Zn₃Mo₂O₉ (P2₁/m), N substitutional on O by ML-r2SCAN with HSE06 band edges (remark: further charges may be stable) => acceptor ionization energy (0/-1) 1.6 eV
NbSeCl₃ (P2/c), H at an interstitial site by ML-HSE (remark: further charges may be stable) => acceptor ionization energy (0/-1) 1.3 eV
Y₃KGeS₇ (P6₃), Mn substitutional on Y by ML-HSE (remark: further charges may be stable) => acceptor ionization energy (0/-1) 0.8 eV
La₂CoTiS₅ (P2₁/m), S vacancy by ML-DD-RSH-CAM (remark: further charges may be stable) => acceptor ionization energy (0/-1) 1.5 eV
Sr₂SnS₄ (Ama2), Mn substitutional on Sn by ML-HSE (remark: further charges may be stable) => acceptor ionization energy (0/-1) 1.4 eV
La2SnS4 (I-42d), La on Sn's site by ML-HSE (remark: further charges may be stable) => acceptor ionization energy (0/-1) 2.0 eV
HgP₂ (Pna2₁), P vacancy by ML-DD-RSH-CAM (remark: further charges may be stable) => acceptor ionization energy (0/-1) 0.8 eV
AgGaSiS4 (I-4), In on Ga's site by ML-DD-RSH-CAM (remark: further charges may be stable) => acceptor ionization energy (0/-1) 3.5 eV
KBr₂F₁₁ (I4/mcm), O substitutional on Br by ML-HSE (remark: further charges may be stable) => acceptor ionization energy (0/-1) 2.9 eV
Pr₃CBr₅ (P1̄), Si substitutional on Br by ML-r2SCAN+rVV10 with HSE06 band edges (remark: further charges may be stable; 4f levels left out) => acceptor ionization energy (0/-1) 0.6 eV
CuInS₂ (P4̄m2), Mg substitutional on In by ML-r2SCAN with HSE06 band edges (remark: further charges may be stable) => acceptor ionization energy (0/-1) 0.0 eV
Na₃Tm₂InSe₆ (C2/m), Fe substitutional on In by ML-r2SCAN+rVV10 with HSE06 band edges (remark: further charges may be stable; 4f levels left out) => acceptor ionization energy (0/-1) 1.2 eV
Ca₂BiF (P2₁/c), O substitutional on F by ML-DD-RSH-CAM (remark: further charges may be stable) => acceptor ionization energy (0/-1) 0.1 eV
AsTe2 (C2/c), As vacancy by ML-HSE (remark: further charges may be stable) => acceptor ionization energy (0/-1) 0.1 eV
La₄Si₂O₇Se₃ (I4₁/amd), N substitutional on Se by ML-HSE (remark: further charges may be stable) => acceptor ionization energy (0/-1) 0.6 eV
Ag₂MgGeS₄ (I4̄), Li substitutional on Mg by ML-HSE (remark: further charges may be stable) => acceptor ionization energy (0/-1) 0.2 eV